Approximate values from a learned model (not simulated directly):

[ML-r2SCAN meta-GGA] lanthanum samarium yttrium nitride (La4SmY3N8) (P-3m1, trigonal): ρ = 6.7 g/cc